These calculated values have been blurred a little, so none is exact

| formula | case | functional | result |
|---|---|---|---|
| α-Al2O3 | complex of a Hf atom occupying an Al site and La replacing an Al atom | approximate HSE06 | thermodynamic 0/-1 level above the valence band 7 eV |
| zinc-blende BN | C in place of one B atom | approximate HSE06 | ε(+1/-1) referenced to the valence band edge 5.57 eV |